Surrogate-model predictions

According to estimated r2SCAN+rVV10, Pt3Ge(101) covered by Cu2SnTe3(121) has a work of separation of 1.74 J/m2.
According to estimated r2SCAN+rVV10, SrCO3(001) covered by Cu3Al(100) (remark: this method failed a lab check: work of separation) has a work of separation of 0.51 J/m2.
At the estimated r2SCAN+rVV10 level, GaAs(110) covered by cubic NbN(100) (remark: this method failed a lab check: work of separation) shows a work of separation of 1.06 J/m2.
According to estimated r2SCAN+rVV10, Re(0001) on top of MgTiO3(10−14) (remark: this method failed a lab check: a work of adhesion's change between two substrates) has a work of separation of 1.42 J/m2.
According to estimated r2SCAN+rVV10, Pt3Sn(111) on top of RhSi(110) (remark: this method has passed no lab check, and failed one on pairs that react) has a work of separation of 2.92 J/m2.
At the estimated r2SCAN+rVV10 level, InSe(0001) [P-6m2] covered by SrGa2Te4(110) shows a work of separation of 0.17 J/m2.
According to estimated r2SCAN+rVV10, GaAsO4(01-12) covered by CrSBr(001) has a work of separation of 0.17 J/m2.
According to estimated r2SCAN+rVV10, CaCd2P2(0001) covered by LaSeF(10-12) has a work of separation of 0.92 J/m2.
At the estimated r2SCAN+rVV10 level, TmIn3(100) covered by TaN(11-20) [P-62m] shows a work of separation of 2.16 J/m2.
According to estimated r2SCAN+rVV10, Xe(111) covered by YPt2(110) (remark: this method failed a lab check: work of separation) has a work of separation of 0.29 J/m2.
According to estimated r2SCAN+rVV10, Pmn21 Cu2ZnSiS4(010) on P-3m1 CaZn2As2(0001) has a work of separation of 0.55 J/m2.
According to estimated r2SCAN+rVV10, Fd-3m LaMg2(111) on Im-3m V(110) has a work of separation of 2.71 J/m2.
According to estimated r2SCAN+rVV10, Nb3Pt(100) covered by Pd7Se2(10-1) has a work of separation of 4.21 J/m2.
According to estimated r2SCAN+rVV10, LaMg3(100) covered by Nb5Te4(110) has a work of separation of 1.3 J/m2.
According to estimated r2SCAN+rVV10, NiSb(10-10) covered by MnPt(001) has a work of separation of 2.57 J/m2.
At the estimated r2SCAN+rVV10 level, Pd2Si(10-10) covered by hexagonal C(0001) shows a work of separation of 0.49 J/m2.
At the estimated r2SCAN+rVV10 level, ScF3(110) covered by LaOCl(001) shows a work of separation of 0.79 J/m2.
At the estimated r2SCAN+rVV10 level, B6O(0001) covered by Ti3SiC2(0001) (remark: this method failed a lab check: work of separation) shows a work of separation of 4.86 J/m2.
According to estimated r2SCAN+rVV10, TbN(100) covered by Mo3Ge(111) (remark: this method failed a lab check: work of separation) has a work of separation of 2.84 J/m2.
According to estimated r2SCAN+rVV10, Mg2Si(110) covered by Mg2Ge(110) has a work of separation of 2.04 J/m2.
According to estimated r2SCAN+rVV10, V2C(010) covered by Ho(10-11) has a work of separation of 3.8 J/m2.
According to estimated r2SCAN+rVV10, BaPbO3(001) covered by ScAlN2(010) [wurtzite (10-10)] has a work of separation of 2.28 J/m2.
According to estimated r2SCAN+rVV10, Ga2Se3(010) covered by YF3(010) has a work of separation of 0.33 J/m2.
According to estimated r2SCAN+rVV10, LaCuO2(01-12) covered by CrO2(110) (remark: this method failed a lab check: work of separation) has a work of separation of 1.68 J/m2.